A fitted model's guesses for possibly hypothetical materials (not calculations):

C₇Ti₉ (C2/m), (001) surface plane | ML-r2SCAN | work function Φ: 3.60 eV
CaIrO3 (P21/m), (10-2) surface | ML-r2SCAN | E_surf: 1.28 J m-2
ScPt/ZnSe(110) | ML-r2SCAN with HSE06 band edges (remark: this method failed a lab check) | n-SBH: 0.65 eV
Ag8NiAl2 (P21/m), (0110) surface | ML-r2SCAN | work function Φ: 4.49 eV
Ba2GaAsTe5 (Pnma) | ML-r2SCAN+rVV10 | m_h: 1.29 m_0
Y₄Zn₅ (Pbam), (201) surface plane | ML-RPBE | adsorption energy of atomic oxygen at the GGA-RPBE level: -2.84 eV
a-HfO₂ with a crystalline V₃Al metal gate, interfacial oxygen 7 nm⁻² | ML-r2SCAN (remark: a learned potential made the glass; this method failed a lab check) | effective workfunction Φ_eff: 3.93 eV
CrCu₈Rh₂ (Immm) | ML-r2SCAN | unscreened plasma frequency: 3.32 eV
Ag₉Al₂In (P4/mmm) | ML-r2SCAN | estimated band gap: 0.00 eV
crystalline Ga3Mg on amorphous HfSiO4 with 7 O/nm² between them | ML-r2SCAN (remark: a learned potential made the glass) | unrelaxed W_sep: 2.35 J m-2
HfNTi (Imma) | ML-r2SCAN | bulk modulus B_0: 181 GPa
As₄Sn₄U (R3̄m) | ML-r2SCAN+rVV10 | bulk modulus B_0: 57 GPa
P213 RuSi(110) on F-43m SiC(110) | ML-r2SCAN+rVV10 (remark: this method failed a lab check) | interface separation energy: 3.42 J m-2
Na₄Se₅Zn₃ (Pnma), (071) surface plane | ML-r2SCAN | E_vac − E_VBM: 4.70 eV
TiN(001) on RuO2(101) (rutile structure) | ML-r2SCAN+rVV10 (remark: this method failed a lab check) | work of interfacial separation per unit area: 2.64 J m-2
LaSc₀.₇₅Ga₀.₂₅O₃/NaSbO₃, coherently strained to (001)-oriented KNbO₃ | an ML model of a dielectric-dependent hybrid + SOC (remark: this method failed a lab check) | valence band offset E_v(LaGa₀.₂₅Sc₀.₇₅O₃) − E_v(NaSbO₃): 0.56 eV